ML-r2SCAN gives c-BN(110) with a Pd3Pb overlayer an interface energy of 3.76 J/m².

ML-r2SCAN predicts that CdSe(000-1) with a MoSi2 overlayer has an interface energy of 1.83 J/m².

ML-r2SCAN gives 6H-SiC(0001) with a CuSe2 overlayer an interface energy of 1.19 J/m².

ML-r2SCAN gives c-BN(110) with a Nb2Se overlayer an interface energy of 3.24 J/m².

ML-r2SCAN gives GaN(000-1) with a NbTe2 overlayer an interface energy of 1.32 J/m².

ML-r2SCAN predicts that diamond(111) with a MnSi overlayer has an interface energy of 3.94 J/m².

ML-r2SCAN gives V2Ga5 on Ge(111) an interface energy of 1.05 J/m².

ML-r2SCAN predicts that AlGaN2(000-1) with a LaS overlayer has an interface energy of 1.34 J/m².

ML-r2SCAN predicts that Pt2Sn3 on GaN(10-10) has an interface energy of 1.53 J/m².

ML-r2SCAN gives CdS(000-1) with a ScSi overlayer an interface energy of -1.54 J/m².

ML-r2SCAN gives Mo3Ge on AlN(10-10) an interface energy of 2.56 J/m².

ML-r2SCAN gives β-Ga2O3(100) with a TaRu overlayer an interface energy of -0.55 J/m².

ML-r2SCAN predicts that Cd2SeTe(001) with a LaIr5 overlayer has an interface energy of -0.56 J/m².

ML-r2SCAN predicts that SiGe(100) with a Sc3In overlayer has an interface energy of -1.10 J/m².

ML-r2SCAN gives InAlAs2(001) with a TiCu overlayer an interface energy of -0.12 J/m².

ML-r2SCAN predicts that InGaP2(001) with a MgGa2 overlayer has an interface energy of 0.29 J/m².

ML-r2SCAN gives Ni2Si on AlN(10-10) an interface energy of 2.38 J/m².

ML-r2SCAN gives InP(110) with a PdCu3 overlayer an interface energy of 0.58 J/m².

ML-r2SCAN gives CoAl on InAlP2(110) an interface energy of 1.32 J/m².

ML-r2SCAN predicts that InP(100) with a NbRh overlayer has an interface energy of 0.01 J/m².

ML-r2SCAN predicts that H-terminated diamond(111) with a TaNi3 overlayer has an interface energy of 1.39 J/m².

ML-r2SCAN predicts that 6H-SiC(0001) with a TiOs overlayer has an interface energy of 2.50 J/m².

ML-r2SCAN gives AlGaAs2(110) with a ScCu2Ga overlayer an interface energy of 0.20 J/m².

ML-r2SCAN predicts that NbNi3 on GaN(000-1) has an interface energy of 1.93 J/m².